Crystal  Space group  Method  Energy of the lowest plasmon mode [eV]
VCoGaN  I4̄m2, no. 119  ML-r2SCAN meta-GGA  15.9
CoInAu₂  Cmcm, no. 63  ML-r2SCAN meta-GGA  12.0
Zn3AsTe2  Cmc21  ML-r2SCAN meta-GGA  10.4
Ti6Ni7Ga16  Fm-3m  ML-r2SCAN meta-GGA  16.8
Pd₃Au₂Sn  Cmmm, no. 65  ML-r2SCAN meta-GGA  17.2
LaSi  Cmcm, no. 63  ML-r2SCAN meta-GGA  12.9
HfNi₄Zn₈  I4/mmm, no. 139  ML-r2SCAN meta-GGA  13.9
ZrPt₅Sb  P4/mmm, no. 123  ML-r2SCAN meta-GGA  17.1
Ca₄Mg₁₂Zn₁₂Ga  Amm2, no. 38  ML-r2SCAN meta-GGA  11.3
Ti₆Pd₁₆Ge₇  Fm3̄m, no. 225  ML-r2SCAN meta-GGA  16.0
HfMgCP  P-6m2  ML-r2SCAN meta-GGA  18.5
Pt₂MoAuAl  P2₁/m, no. 11  ML-r2SCAN meta-GGA  16.9